Within ML-HSE06+SOC, the Si0.8125Ge0.0625Sn0.125/Si1−xSnx (x = 0.125) heterojunction on Si0.25Ge0.75(001) (remark: this method failed a lab check) is found to have a valence band discontinuity ΔE_v (positive if higher in Si0.8125Ge0.0625Sn0.125) of 0.03 eV. Within ML-PBEsol+SOC, ScCo (R-3c, no. 167) is found to have a ρ(300 K) of 11.0 μΩ·cm.